# Surrogate-model predictions for possibly hypothetical materials (not first-principles results)

With ML-r2SCAN, we obtain for AlSi$_{6}$P (R3m) a low-frequency dielectric constant of 12. Calculations on the interface of K$_{0.5}$Ag$_{0.5}$NbO$_{3}$ with PbTiO$_{3}$, coherently strained to (001)-oriented BaSnO$_{3}$ with an ML model of a dielectric-dependent hybrid + spin-orbit coupling (remark: this method failed a lab check) yield a valence band step from the second layer to the first layer of -0.6 eV.